Approximate values: calculated results with some random noise added.

The predicted energy of segregation per defect for a (11$\bar{2}$3) boundary between ruthenium grains with interstitial sulfur impurities in cavities 2 and 3, using approximate r²SCAN, is -2.4 eV.
For a Σ5(210) grain boundary in Cu with S for its tight atom, approximate LDA (Quantum ESPRESSO, on a learned potential's structure) gives the energy of segregation per defect as about -0.79 eV.
The energy of segregation per defect that approximate r2SCAN (Ansatz, on a learned potential's structure, grain ang: 14, mesh ang: 32, relaxed ang: 9) assigns to a (21$\bar{3}$0) boundary between ruthenium grains with interstitial oxygen impurities in cavities 1 and 2 is about -1.90 eV.
The approximate r2SCAN (Ansatz, relaxing) value of the energy of segregation per defect for a Σ11(332) grain boundary in Mo with O in hole 2 and O in hole 3 and O for its roomy atom is -2.57 eV.
Checked the approximate r²SCAN energy of segregation per defect for a Σ5(210) grain boundary in Rh with O in hole 1 and got -1.68 eV.
For W Σ5(100) twist GB + C_i (site 2), the energy of segregation per defect at the approximate r2SCAN (Ansatz, on a learned potential's structure, mesh ang: 32) level of theory is about -3.51 eV.
For a system consisting of the Cu Σ9(221) GB with interstitial O at site 1, the approximate r2SCAN (VASP, on a learned potential's structure, cutoff ev: 450, mesh ang: 32) energy of segregation per defect is -0.64 eV.
For a (11-21) grain boundary in Ru with O in hole 1, we find the approximate r2SCAN (Ansatz, on a learned potential's structure, grain ang: 13, mesh ang: 32, relaxed ang: 9) energy of segregation per defect to be -0.6 eV.
Note on a Σ13(320) molybdenum grain boundary containing one vacancy at the spacious site and another at the compressed site: energy of segregation per defect with approximate LDA (VASP, on a learned potential's structure, grain ang: 13, mesh ang: 16, relaxed ang: 9) is -1.86 eV.
When the Ru(10$\bar{1}$2) GB with O_i at site 1 and O_Ru at the large-volume site is treated with approximate r²SCAN, the energy of segregation per defect is about -1.65 eV.
We consider the Σ3(111) grain boundary of iridium with solute N in interstice 2, for which the approximate LDA (VASP, on a learned potential's structure, mesh ang: 32) energy of segregation per defect is -1.2 eV.
For the Cu Σ11(113) grain boundary with C at interstitial site 2 and S substituted at the loose site (4-fold supercell), we find the approximate r2SCAN (Ansatz, relaxing) energy of segregation per defect to be about -0.44 eV.
Next is the Ru(10$\bar{1}$5) GB with S_i at site 2, where approximate r2SCAN (Ansatz, on a learned potential's structure, grain ang: 13.5, mesh ang: 32, relaxed ang: 10) puts the energy of segregation per defect at about -1.43 eV.
The approximate r²SCAN energy of segregation per defect for the Cu Σ13(134) GB with interstitial S at site 1 is -0.81 eV.
For the energy of segregation per defect for the Σ3(111) grain boundary of molybdenum with solute C in interstice 1, the approximate LDA (VASP, on a learned potential's structure, mesh ang: 32) value is -2.6 eV.
